Estimates, from a fitted model

# ML-estimated bandgap [electron-volts]; ML-estimated shear modulus G [GPa]; ML-estimated Debye temperature [kelvins]; ML-estimated formation energy [eV/atom]
Li2Nb2CdSiO9: 3.91 54 480 -2.68
ZnCa2GeSeO4: 3.49 38 370 -2.39
Li2SiN2 [#164]: 4.95 90 860 -1.09
CaMn2MoO11 (calcium manganese molybdenum oxide): 1.89 20 320 -1.71
AgIn0.94Sc0.06O2 (silver indium scandium oxide): 2.74 35 300 -1.33
Cs2AgBi0.4Sb0.6Cl6: 2.67 10 160 -1.49
Zr0.1Ti0.9S3 (zirconium titanium sulfide): 1.07 27 330 -1.29
BiSbTeS2: 0.42 19 190 -0.27
Ru2NbKI6Cl6: 1.20 6.9 130 -0.81
Tb0.1Y0.9PdSb (terbium yttrium palladium antimonide) [#216]: 0.21 45 280 -1.22
Te3Ge2: 1.02 11 150 -0.12
CsPbI1.67Br1.33: 2.09 7.0 110 -1.23
La0.9Pr0.1LuO3 (lanthanum praseodymium lutetium oxide): 5.54 76 400 -3.84
ZnSe0.95S0.05: 2.66 29 280 -0.87
TlCuGeSe3: 1.24 15 180 -0.35
ErSBr [#62]: 3.77 16 190 -2.29